Surrogate-model predictions

According to surrogate hybrid DFT (HSE06), As diffusing interstitially in monoclinic zirconia (P2_1/c) (charge state +1) has a migration barrier of 2.7 eV. According to surrogate DFT (r2SCAN), V_Si-mediated Bi_Si diffusion in 4H-silicon carbide (P6_3mc) (charge state -1) has a migration barrier of 4.33 eV. According to ML-hybrid DFT (HSE06), P diffusing interstitially in bulk 2H-tungsten disulfide (P6_3/mmc) (charge state +1) has a migration barrier of 1.02 eV. According to ML-DFT (r2SCAN), B diffusing interstitially in cuprite cuprous oxide (Pn-3m) (charge state +3) has a migration barrier of 0.85 eV. According to surrogate DFT (r2SCAN), Zr diffusing interstitially in rhombohedral lanthanum aluminate (R-3c) (charge state +2) has a migration barrier of 1.85 eV. According to ML-DFT (r2SCAN), Sc diffusing interstitially in rutile tin dioxide (P4_2/mnm) (charge state +3) has a migration barrier of 0.58 eV. At the estimated DFT (r2SCAN) level, C diffusing interstitially in ZnSe (zinc selenide) (charge state -2) shows a migration barrier of 1.06 eV. At the ML-DFT (r2SCAN) level, He diffusing interstitially in Rh (rhodium) shows a migration barrier of 0.29 eV. According to ML-estimated DFT (r2SCAN), Co diffusing interstitially in GaSb (gallium antimonide) (charge state +3) has a migration barrier of 0.82 eV. At the ML-predicted hybrid DFT (HSE06) level, C diffusing interstitially in corundum alumina (R-3c) (charge state +2) shows a migration barrier of 3.12 eV. At the ML-DFT (r2SCAN) level, V_Te-mediated S_Te diffusion in ZnTe (zinc telluride) (charge state +2) shows a migration barrier of 1.46 eV. At the ML-hybrid DFT (HSE06) level, Ta diffusing interstitially in tetragonal tin monoxide (P4/nmm) (charge state +2) shows a migration barrier of 1.27 eV. According to ML-estimated DFT (r2SCAN), Cl migration by the vacancy mechanism in InP (F-43m) (zinc-blende, on P's site, paired with a vacancy of P, charge -1) has a migration barrier of 2.23 eV. At the ML-estimated hybrid DFT (HSE06) level, Y migration by the interstitial mechanism in LiTaO3 (R3c) (rhombohedral, charge +3) shows a migration barrier of 2.89 eV. At the ML-hybrid DFT (HSE06) level, Ag migration by the interstitial mechanism in C (Fd-3m) (diamond-cubic, charge +1) shows a migration barrier of 0.78 eV. According to estimated DFT (r2SCAN), Cr diffusing interstitially in CdTe (cadmium telluride) (charge state +1) has a migration barrier of 0.52 eV. According to ML-estimated DFT (r2SCAN), vanadium diffusing interstitially in hexagonal lanthanum oxide (P-3m1) (charge state +3) has a migration barrier of 1.58 eV. At the estimated DFT (r2SCAN) level, W diffusing interstitially in GaP (gallium phosphide) (charge state +2) shows a migration barrier of 1.48 eV. According to ML-predicted DFT (r2SCAN), Bi migration by the interstitial mechanism in AlN (P63mc) (wurtzite, charge +3) has a migration barrier of 1.66 eV. At the surrogate DFT (r2SCAN) level, V_Ga-mediated W_Ga diffusion in GaAs (gallium arsenide) (charge state -2) shows a migration barrier of 2.24 eV. At the surrogate DFT (r2SCAN) level, Ga diffusing interstitially in orthorhombic yttrium fluoride (Pnma) (charge state -1) shows a migration barrier of 0.67 eV. At the ML-predicted DFT (r2SCAN) level, V_Ca-mediated Cu_Ca diffusion in fluorite-type calcium fluoride (Fm-3m) (charge state -2) shows a migration barrier of 1.86 eV. According to ML-estimated DFT (r2SCAN), La migration by the vacancy mechanism in BeO (P63mc) (wurtzite, on Be's site, paired with a vacancy of Be, charge -1) has a migration barrier of 2.59 eV. At the estimated DFT (r2SCAN) level, In diffusing interstitially in polar orthorhombic hafnium oxide (Pca2_1) (charge state +3) shows a migration barrier of 2.11 eV.